According to ML-r2SCAN+rVV10 with HSE06 band edges, the Sb (01-12)/1L-MoSi₂N₄ contact (remark: this method failed a lab check) has an electron barrier height of 0.47 eV.

According to ML-r2SCAN+rVV10 with HSE06 band edges, the AuAl₂ (111)/1L-PtTe₂ contact (remark: this method failed a lab check) has an electron barrier height of 0.79 eV.

According to ML-r2SCAN+rVV10 with HSE06 band edges, the Nb (110)/1L-phosphorene contact (remark: this method failed a lab check) has an electron barrier height of 0.60 eV.

According to ML-r2SCAN+rVV10 with HSE06 band edges, the Sb (0001)/1L-α-In₂Se₃ (tetrahedral In down) contact (remark: this method failed a lab check) has an electron barrier height of 0.42 eV.

According to ML-r2SCAN+rVV10 with HSE06 band edges, the Pt (111)/1L-h-BN contact (remark: this method failed a lab check) has an electron barrier height of 3.94 eV.

At the ML-r2SCAN+rVV10 with HSE06 band edges level, the Al (100)/1L-MoSSe (S side down) contact (remark: this method failed a lab check) shows an electron barrier height of 0.39 eV.

At the ML-r2SCAN+rVV10 with HSE06 band edges level, the VN (100)/1L-HfS₂ contact (remark: this method failed a lab check) shows an electron barrier height of 0.26 eV.

At the ML-r2SCAN+rVV10 with HSE06 band edges level, monolayer α-In2Se3 (tetrahedral In down) on Pb(111) (remark: this method failed a lab check) shows an electron barrier height of 0.12 eV.

At the ML-r2SCAN+rVV10 with HSE06 band edges level, the TaN (100)/1L-SnO contact (remark: this method failed a lab check) shows an electron barrier height of 1.52 eV.

At the ML-r2SCAN+rVV10 with HSE06 band edges level, the Cu (100)/1L-BiOBr contact (remark: this method failed a lab check) shows an electron barrier height of -0.51 eV.

According to ML-r2SCAN+rVV10 with HSE06 band edges, the In (101)/1L-SnO contact (remark: this method failed a lab check) has an electron barrier height of 1.57 eV.

At the ML-r2SCAN+rVV10 with HSE06 band edges level, monolayer α-In2Se3 (tetrahedral In down) on Hf(10-10) (remark: this method failed a lab check) shows an electron barrier height of 0.40 eV.

At the ML-r2SCAN+rVV10 with HSE06 band edges level, the Rh (111)/1L-ZrS₂ contact (remark: this method failed a lab check) shows an electron barrier height of 0.64 eV.

At the ML-r2SCAN+rVV10 with HSE06 band edges level, the NiSi₂ (111)/1L-MoSe₂ contact (remark: this method failed a lab check) shows an electron barrier height of 0.70 eV.

According to ML-r2SCAN+rVV10 with HSE06 band edges, monolayer α-In2Se3 (octahedral In down) on graphite (remark: this method failed a lab check) has an electron barrier height of -0.17 eV.

At the ML-r2SCAN+rVV10 with HSE06 band edges level, the Ti (11-20)/1L-PtSe₂ contact (remark: this method failed a lab check) shows an electron barrier height of 1.78 eV.

According to ML-r2SCAN+rVV10 with HSE06 band edges, the Hf (0001)/1L-GeSe contact (remark: this method failed a lab check) has an electron barrier height of 1.15 eV.

At the ML-r2SCAN+rVV10 with HSE06 band edges level, the TaC (100)/1L-GeSe contact (remark: this method failed a lab check) shows an electron barrier height of 0.44 eV.

At the ML-r2SCAN+rVV10 with HSE06 band edges level, the Bi (0001)/1L-GeSe contact (remark: this method failed a lab check) shows an electron barrier height of 0.96 eV.

According to ML-r2SCAN+rVV10 with HSE06 band edges, the Td-MoTe₂/1L-PtTe₂ contact (remark: this method failed a lab check) has an electron barrier height of 0.85 eV.

At the ML-r2SCAN+rVV10 with HSE06 band edges level, the Al (110)/1L-SnO contact (remark: this method failed a lab check) shows an electron barrier height of 1.63 eV.

At the ML-r2SCAN+rVV10 with HSE06 band edges level, the Bi (0001)/1L-WS₂ contact (remark: this method failed a lab check) shows an electron barrier height of 0.31 eV.

According to ML-r2SCAN+rVV10 with HSE06 band edges, monolayer HfSe2 on Au(111) (remark: this method failed a lab check) has an electron barrier height of 0.25 eV.

According to ML-r2SCAN+rVV10 with HSE06 band edges, the TaC (100)/1L-MoSi₂N₄ contact (remark: this method failed a lab check) has an electron barrier height of 0.01 eV.